Machine-learning estimates, not calculations

[ML-estimated r2SCAN+rVV10] Fm-3m Cu(110)/P-4m2 InGaP2(100) [zincblende (110)] stack (remark: this method failed a lab check: work of separation): work of separation W_sep = 1.8 J m⁻²
[ML-estimated r2SCAN+rVV10] C2/c BiVO4(11-1)/Cmcm TlI(010) stack: work of separation W_sep = 0.4 J m⁻²
[ML-estimated r2SCAN+rVV10] Pm-3m HoMg(110) on Fm-3m NaBr(100) (remark: this method failed a lab check: work of separation): work of separation W_sep = 0.4 J m⁻²
[ML-estimated r2SCAN+rVV10] P-3m1 Ta2C(10-10)/Pa-3 MgSe2(100) stack (remark: this method failed a lab check: work of separation): work of separation W_sep = 3.4 J m⁻²
[ML-estimated r2SCAN+rVV10] P6_3/mmc V2AlC(0001)/P2_1/m Ir4Si5(001) stack: work of separation W_sep = 4.6 J m⁻²
[ML-estimated r2SCAN+rVV10] R-3m CuInO2(01-12)/I4_1/amd ScVO4(100) stack: work of separation W_sep = 1 J m⁻²
[ML-estimated r2SCAN+rVV10] P6_3/mmc Hf(10-10)/P4_2/mnm Ti2N(111) stack: work of separation W_sep = 4.2 J m⁻²
[ML-estimated r2SCAN+rVV10] Cmcm TiSi2(010)/C2/m ZnV2O6(001) stack (remark: this method failed a lab check: work of separation): work of separation W_sep = 2 J m⁻²